ML-r2SCAN with HSE06 band edges gives AlGaN₂(101̄0) covered by NbH₂ (remark: this method failed a lab check) an n-type SBH of 1.69 eV.
ML-r2SCAN with HSE06 band edges predicts that AlGaAs₂(110) covered by Hf₂Ga (remark: this method failed a lab check) has an n-type SBH of 0.69 eV.
ML-r2SCAN with HSE06 band edges gives AlGaSb₂(001) covered by IrSn (remark: this method failed a lab check) an n-type SBH of 0.46 eV.
ML-r2SCAN with HSE06 band edges predicts that ZnO(0001̄) covered by Nb₄N₅ (remark: this method failed a lab check) has an n-type SBH of 0.17 eV.
ML-r2SCAN with HSE06 band edges gives 3C-SiC(110) covered by Mo₂S₃ (remark: this method failed a lab check) an n-type SBH of 0.34 eV.
ML-r2SCAN with HSE06 band edges gives c-BN(110) covered by NbH₂ (remark: this method failed a lab check) an n-type SBH of 3.19 eV.
ML-r2SCAN with HSE06 band edges gives Ga₂AsP(110) covered by La₂Sb (remark: this method failed a lab check) an n-type SBH of 0.95 eV.
ML-r2SCAN with HSE06 band edges predicts that AlGaN₂(0001) covered by Na (remark: this method failed a lab check) has an n-type SBH of 0.84 eV.